Estimates for ideal, clean interfaces

Calculations on the BaBiO3(001)/B6As(01-12) interface with ML-estimated r²SCAN+rVV10 yield a work of separation per unit area of 2.1 J m-2.
With ML-estimated r²SCAN+rVV10, we obtain for I4/mmm HfH2(101) on I-4 ZnGa2S4(100) (remark: this method failed a lab check: work of separation) a work of separation per unit area of 1.1 J m-2.
Calculations on the Pb(111)/TiW(100) [bcc (100)] interface with ML-estimated r²SCAN+rVV10 yield a work of separation per unit area of 2.5 J m-2.
With ML-estimated r²SCAN+rVV10, we obtain for the Ho(10-11)/Ti2O(0001) interface a work of separation per unit area of 3.2 J m-2.
Calculations on the Pd7Se2(001)/Rh2O3(100) interface with ML-estimated r²SCAN+rVV10 (remark: this method failed a lab check: work of separation) yield a work of separation per unit area of 1.8 J m-2.
Calculations on the LiH(100)/Gd3BiO3(100) interface with ML-estimated r²SCAN+rVV10 yield a work of separation per unit area of 0.4 J m-2.
With ML-estimated r²SCAN+rVV10, we obtain for the Gd2BiO2(001)/CoSn(0001) interface a work of separation per unit area of 3 J m-2.
With ML-estimated r²SCAN+rVV10, we obtain for the KN3(100)/hexagonal CdS(10-10) interface a work of separation per unit area of 0.3 J m-2.